# Values estimated by a neural network (not simulated directly)

Ti5Ta2Nb2 (space group P-1)
functional: ML-DFT-r2SCAN
predicted band gap: 0.00 eV

Ca2Zn8Cu15Ag15 (space group Pmmm)
functional: ML-DFT-r2SCAN
predicted band gap: 0.00 eV